{"compound": "monoclinic Ta3Zn6NiB12W2", "space_group": "P2_1, No. 4", "method": "ML-DFT (r2SCAN)", "bulk/shear modulus ratio": 1.68}
{"compound": "trigonal WNi3Cu2", "space_group": "P-3m1, No. 164", "method": "ML-DFT (r2SCAN)", "universal anisotropy index (5G_V/GR + KV/KR − 6)": 1.63}
{"compound": "orthorhombic ZnSO3", "space_group": "Pnma, No. 62", "system": "at 300 K", "method": "ML-DFT (r2SCAN)", "median MFP of heat-carrying phonons [nm]": 6.5}
{"compound": "Ga(010)/Pt2Si(112) interface", "method": "ML-r²SCAN+rVV10", "interface spacing [Å]": 1.96}
{"compound": "cubic BSe (boron monoselenide)", "space_group": "Fd-3m, No. 227", "method": "ML-r²SCAN+rVV10 and r²SCAN", "Fröhlich coupling constant α for holes": 0.036}
{"compound": "cubic MoTiAs", "space_group": "F-43m, No. 216", "method": "ML-DFT (r2SCAN)", "stiffness coefficient c44 [GPa]": 60.8}
{"compound": "orthorhombic ScSbSe3", "space_group": "Pnma, No. 62", "method": "ML-r²SCAN and r²SCAN+rVV10", "index of refraction": 3.14}
{"compound": "rhombohedral Ti6Nb6PdC8S8", "space_group": "R-3m, No. 166", "method": "ML-DFT (r2SCAN)", "R at λ = 650 nm [%]": 40.2}